Output of a DFT surrogate

When Rb$_{2}$Te$_{3}$ (Immm) is calculated with ML-r2SCAN, the static relative permittivity is 12.6.
We ran ML-r²SCAN+U and HSE06 on NiTeO4 (R-3c) and found that its static relative permittivity is 9.8.
We ran ML-r²SCAN, with HSE06's ε∞ on Ti$_{5}$Na$_{8}$O$_{14}$ (P$\bar{1}$) and found that its static relative permittivity is 14.6.
We ran ML-r²SCAN0 on Y2MnCu8GeTe10 (Pnnm) and found that its static relative permittivity is 18.6.
We ran ML-r²SCAN+U, with HSE06's ε∞ on Ga$_{2}$BaBPO$_{8}$ (P2$_{1}$) and found that its static relative permittivity is 8.1.
When GdSeI (Pmmn) is calculated with ML-r²SCAN+rVV10 and HSE06, the static relative permittivity is 9.8.
We ran ML-r²SCAN and r²SCAN+rVV10 on GaInSe$_{6}$S$_{2}$ (P$\bar{4}$2c) and found that its static relative permittivity is 8.2.
We ran ML-HSE06 on Tl$_{3}$GeNbTe$_{5}$ (Cm) and found that its static relative permittivity is 40.2.
When dicalcium ferrite (Pbca) is calculated with ML-r2SCAN, the static relative permittivity is 17.6.
When La$_{4}$Li$_{3}$Na$_{3}$O$_{9}$ (P2$_{1}$/m) is calculated with ML-HSE06, the static relative permittivity is 20.3.
When CoRbCs$_{2}$F$_{6}$ (Immm) is calculated with ML-r²SCAN+U and HSE06, the static relative permittivity is 7.4.
When V$_{3}$BiP$_{7}$W$_{7}$O$_{41}$ (R3) is calculated with ML-r²SCAN, with HSE06's ε∞, the static relative permittivity is 13.4.
We ran ML-r2SCAN on CoCa$_{3}$O$_{4}$ (Pmmm) and found that its static relative permittivity is 21.0.
When BaPt2S4 (C2) is calculated with ML-r2SCAN, the static relative permittivity is 14.8.
When Cu$_{2}$SiSe$_{3}$ (Cmc2$_{1}$) is calculated with ML-r2SCAN, the static relative permittivity is 11.3.
When NaCr3O8 (C2/m) is calculated with ML-r²SCAN+U and HSE06, the static relative permittivity is 7.7.